Surrogate-model predictions

Task: estimate the ML-predicted DFT-HSE06 result for an As–N defect pair (As_O–N_O) in bixbyite indium oxide (remark: shallow levels aren't counted).
Answer: E(5+/4+) - E_VBM 0.18 eV

Task: estimate the surrogate DFT-HSE06 result for the complex formed by Ti incorporated on the Si sublattice and vanadium incorporated on the Si sublattice in 4H-silicon carbide (remark: shallow levels aren't counted).
Answer: E(0/-) - E_VBM 1.99 eV

Task: estimate the ML-DFT-HSE06 result for Hf on Zr's site next to interstitial Fe in monoclinic ZrO2 [P21/c] (remark: shallow levels aren't counted).
Answer: E(0/-) - E_VBM 5.02 eV

Q: What does surrogate DFT-HSE06 give for a Sc–Y defect pair (Sc_Al–Y_Al) in aluminum nitride (AlN) (remark: shallow levels aren't counted)?
A: The E(0/-) - E_VBM is 5.48 eV.

Q: What does ML-estimated DFT-HSE06 give for a Pt–Ni defect pair (Pt_Si–Ni_i) in silicon (Si) (remark: shallow levels aren't counted)?
A: The E(+/0) - E_VBM is 0.25 eV.

Task: estimate the surrogate DFT-HSE06 result for a N–N defect pair (N_O–N_i) in bixbyite yttrium oxide (remark: shallow levels aren't counted).
Answer: E(6+/4+) - E_VBM 0.38 eV

Task: estimate the ML-DFT-HSE06 result for a Hf–Mn defect pair (Hf_Sc–Mn_Sc) in C-type scandium oxide (remark: shallow levels aren't counted).
Answer: E(0/-) - E_VBM 4.35 eV

Task: estimate the ML-estimated DFT-HSE06 result for a Mn–N defect pair (Mn_Zr–N_O) in ordered Hf0.5Zr0.5O2 [Pc] (an ordered alloy) (remark: shallow levels aren't counted).
Answer: E(2+/+) - E_VBM 2.11 eV

Task: estimate the ML-predicted DFT-HSE06 result for an As–Ca defect pair (As_Si–Ca_Si) in α-quartz silica (remark: shallow levels aren't counted).
Answer: E(2+/+) - E_VBM 0.55 eV

Task: estimate the ML-estimated DFT-HSE06 result for Na on Zn's site next to interstitial H in ZnTe [F-43m] (remark: shallow levels aren't counted).
Answer: E(0/2-) - E_VBM 1.61 eV

Task: estimate the ML-estimated DFT-HSE06 result for a Mg–Be defect pair (Mg_Cd–Be_i) in cadmium telluride (CdTe) (remark: shallow levels aren't counted).
Answer: E(2+/0) - E_VBM 1.48 eV

Q: What does ML-DFT-HSE06 give for a Sn–Te defect pair (Sn_Hf–Te_O) in monoclinic hafnium oxide (remark: shallow levels aren't counted)?
A: The E(0/2-) - E_VBM is 4.53 eV.

Q: What does estimated DFT-HSE06 give for a Nb–Y defect pair (Nb_Zr–Y_Zr) in zircon (ZrSiO4) (remark: shallow levels aren't counted)?
A: The E(-/2-) - E_VBM is 5.87 eV.

Q: What does ML-estimated DFT-HSE06 give for a H–Na defect pair (H_i–Na_i) in alpha-alumina (remark: shallow levels aren't counted)?
A: The E(0/2-) - E_VBM is 8.07 eV.

Task: estimate the surrogate DFT-HSE06 result for a Sr–vacancy defect pair (Sr_Ga–V_Ga) in gallium nitride (GaN) (remark: shallow levels aren't counted).
Answer: E(-/2-) - E_VBM 2.25 eV

Task: estimate the ML-predicted DFT-HSE06 result for a vacancy of Ga next to interstitial O in InGaZnO4 [P2/m] (an ordered alloy) (remark: shallow levels aren't counted).
Answer: E(2+/+) - E_VBM 0.5 eV

Task: estimate the ML-DFT-HSE06 result for a Cd–Cl defect pair (Cd_Ga–Cl_i) in beta-gallium oxide [C2/m] (remark: shallow levels aren't counted).
Answer: E(+/0) - E_VBM 0.61 eV

Task: estimate the estimated DFT-HSE06 result for a Hf–Mn defect pair (Hf_Ge–Mn_Ge) in rutile germanium dioxide [P4_2/mnm] (remark: shallow levels aren't counted).
Answer: E(0/-) - E_VBM 2.42 eV

Task: estimate the surrogate DFT-HSE06 result for Ag on Mg's site next to interstitial F in MgO [Fm-3m] (remark: shallow levels aren't counted).
Answer: E(0/-) - E_VBM 1.54 eV

Q: What does surrogate DFT-HSE06 give for a Hf–vacancy defect pair (Hf_In–V_As) in CuAu-I ordered In0.5Ga0.5As [P-4m2] (an ordered alloy) (remark: shallow levels aren't counted)?
A: The E(2+/0) - E_VBM is 0.46 eV.

Q: What does ML-predicted DFT-HSE06 give for a P–H defect pair (P_C–H_i) in carbon (C) [Fd-3m] (remark: shallow levels aren't counted)?
A: The E(+/0) - E_VBM is 2.22 eV.

Task: estimate the ML-predicted DFT-HSE06 result for a Cl–Be defect pair (Cl_As–Be_i) in gallium arsenide (GaAs) (remark: shallow levels aren't counted).
Answer: E(2+/0) - E_VBM 0.96 eV

Q: What does ML-DFT-HSE06 give for Lu on Si's site next to Y on Si's site in HfSiO4 [I41/amd] (remark: shallow levels aren't counted)?
A: The E(+/0) - E_VBM is 0.73 eV.

Q: What does ML-DFT-HSE06 give for S on O's site next to interstitial Cu in hexagonal La2O3 [P-3m1] (remark: shallow levels aren't counted)?
A: The E(6+/5+) - E_VBM is 1.07 eV.